amorphous Zr0.9Y0.1O1.95 on 4H-SiC / ML-r2SCAN with hybrid band edges (remark: a learned potential made the glass; this method failed a lab check) / electron barrier height 0.29 eV